Estimated by a model fitted to DFT

Task: estimate the ML-predicted r2SCAN+rVV10 result for tetragonal SnO (001)/tetragonal Si$_{3}$Ge (110) [diamond structure (100)].
Answer: work of separation W$_{sep}$ 0.97 J/m²

Task: estimate the ML-predicted r2SCAN+rVV10 result for tetragonal Ta$_{5}$Ge$_{3}$ (110)/cubic LuS (100).
Answer: work of separation W$_{sep}$ 2.09 J/m²

Q: What does ML-predicted r2SCAN+rVV10 give for hexagonal Nb$_{4}$AlC$_{3}$ (0001)/tetragonal AgInS$_{2}$ (110) (remark: this method failed a lab check: work of separation)?
A: The work of separation W$_{sep}$ is 2.77 J/m².

Q: What does ML-predicted r2SCAN+rVV10 give for rhombohedral RbIO$_{3}$ (11$\bar{2}$0)/rhombohedral RbLaO$_{2}$ (10$\bar{1}$4)?
A: The work of separation W$_{sep}$ is 0.61 J/m².

Task: estimate the ML-predicted r2SCAN+rVV10 result for NaCl-type InTe (111)/cubic LuMg (100).
Answer: work of separation W$_{sep}$ 2.83 J/m²

Task: estimate the ML-predicted r2SCAN+rVV10 result for tetragonal Sn (101)/rhombohedral YOF (0001) (remark: this method failed a lab check: work of separation).
Answer: work of separation W$_{sep}$ 0.29 J/m²

Task: estimate the ML-predicted r2SCAN+rVV10 result for Fm-3m PtSn2(110) on Im-3m Mo(100).
Answer: work of separation W$_{sep}$ 3.13 J/m²

Q: What does ML-predicted r2SCAN+rVV10 give for CoAl (110) bonded to K2NiF4-type Sr$_{2}$TiO$_{4}$ (001) (remark: this method failed a lab check: a work of adhesion's change between two substrates)?
A: The work of separation W$_{sep}$ is 0.94 J/m².

Q: What does ML-predicted r2SCAN+rVV10 give for rhombohedral InF$_{3}$ (01$\bar{1}$2)/zircon-type ZrSiO$_{4}$ (100)?
A: The work of separation W$_{sep}$ is 1.55 J/m².

Task: estimate the ML-predicted r2SCAN+rVV10 result for P-Ti$_{3}$AlC (100)/cubic CsF (110) (remark: this method failed a lab check: work of separation).
Answer: work of separation W$_{sep}$ 0.9 J/m²

Q: What does ML-predicted r2SCAN+rVV10 give for orthorhombic LaFeO$_{3}$ (100)/tetragonal HgCdTe$_{2}$ (100) [zincblende (110)]?
A: The work of separation W$_{sep}$ is 0.69 J/m².

Task: estimate the ML-predicted r2SCAN+rVV10 result for cubic NiAl (110)/hexagonal Tb (10$\bar{1}$1).
Answer: work of separation W$_{sep}$ 2.63 J/m²